Compound & Space group & Case & Method & Remark & Result \\
\hline
Sr2ScGaS5 & Cmc21, #36 & Co-on-Sc substitution (Co_Sc) & ML-HSE06 & further charges may be stable & charge-state transition level (+/0) referenced to the VBM 0.04 eV \\
BeMnO2 & P3121, #152 & Mn_i migration, ion charge: 2, path: the easiest & ML-r2SCAN on a learned potential's paths & - & diffusion barrier 1.04 eV \\